Estimated by a model fitted to DFT

compound, theory, remark, work of separation [J m⁻²]
Pm-3m ZrIr3(100)/Pnma CaZrO3(010), surrogate r2SCAN+rVV10, this method failed a lab check: work of separation, 2.64